Estimated by a model fitted to DFT

ML-estimated r2SCAN+rVV10 run on ScAlN₂(100) [wurtzite (11-20)] covered by tungsten diboride (10-12) (remark: this method failed a lab check: work of separation) finished: work of separation = 2.16 J/m²
ML-estimated r2SCAN+rVV10 run on rubidium bromide (100) covered by tantalum(110) (remark: this method failed a lab check: work of separation) finished: work of separation = 0.41 J/m²
ML-estimated r2SCAN+rVV10 run on vanadium pentoxide (001) covered by Ti₅Al₂C₃(0001) (remark: this method failed a lab check: work of separation) finished: work of separation = 4.98 J/m²
ML-estimated r2SCAN+rVV10 run on MgAu(111) covered by Ti₅Al₂C₃(0001) finished: work of separation = 3.11 J/m²
ML-estimated r2SCAN+rVV10 run on Bi₂Al₄O₉(001) covered by iron(100) (remark: this method failed a lab check: work of separation) finished: work of separation = 0.94 J/m²
ML-estimated r2SCAN+rVV10 run on F-43m BP(110) on Fm-3m Rb2S(110) finished: work of separation = 0.68 J/m²
ML-estimated r2SCAN+rVV10 run on aluminum phosphide (110) covered by LaRh₂(110) (remark: this method failed a lab check: work of separation) finished: work of separation = 2.3 J/m²
ML-estimated r2SCAN+rVV10 run on Fm-3m Pd(111) on I-42d SiO2(100) (remark: this method failed a lab check: work of separation) finished: work of separation = 1.77 J/m²
ML-estimated r2SCAN+rVV10 run on R-3m Ti8C5(01-12) on P-4m2 CdZnTe2(112) [zincblende (110)] (remark: this method failed a lab check: work of separation) finished: work of separation = 1.46 J/m²
ML-estimated r2SCAN+rVV10 run on titanium silicon carbide (10-12) covered by terbium(0001) finished: work of separation = 3.34 J/m²
ML-estimated r2SCAN+rVV10 run on lithium chloride (100) covered by Sb₂AsS₂(20-1) finished: work of separation = 0.3 J/m²
ML-estimated r2SCAN+rVV10 run on Pm-3m ScPd3(100) on P6/mmm SrPd5(0001) finished: work of separation = 4.08 J/m²